Estimates, from a fitted model

For each compound: ML-estimated bulk modulus K [GPa]; ML-estimated maximum zone-centre phonon frequency [cm⁻¹]; ML-estimated formation energy [eV/atom]
La3(SiAs2)2 | 73 380 -1.1
Al₀.₄₁₃C₀.₄₁₃In₀.₁₇Ga₀.₀₀₄N | 100 1884 -0.57
Mg₃LiSr₄F₁₅ | 72 543 -4.0
Rb3LiCaI3Br3 | 14 232 -1.9
YCa | 28 155 -0.03
Ca₃BaO₄ | 100 407 -3.2
ScSrO₃ | 140 631 -3.3
K2SBr6 | 16 315 -0.9
ReCaH₉ | 29 2088 -0.20
W₂Nb₁₇ | 180 227 -0.03
TmSiSe₃ | 38 506 -1.3
Zn₀.₉₈Sn₀.₀₂Se | 62 216 -0.8
VNaH₆ | 25 1863 -0.08
MoAlP | 170 456 -0.63
Nb2Cu | 180 266 0.02
MnI | 22 210 -0.51
FeMg₂Br₆ | 21 296 -1.5
Fe₀.₈₆Ni₀.₁₄ | 150 311 0.00
TmFe6Ge6 | 150 331 -0.28
Sb₄H₄ | 14 1475 0.17
Ti₂NiO₅ | 180 792 -2.8
Y2Cu(TeO3)4 | 59 825 -1.9
CoNbAs | 190 320 -0.58
NiIr | 280 209 0.02
EuGe₂Pd₂Au₂ | 100 228 -0.58
Y₀.₆₇B₀.₃₃ | 64 458 -0.35
Tb₂Te₂O₇ | 90 742 -2.5
TaSb | 140 212 -0.24
Sn₅IrCe | 80 196 -0.53
Li2O3W [C2/m] | 120 712 -2.2
SiGe2O4 | 43 961 -2.1
CuBr2O6 | 23 928 -0.17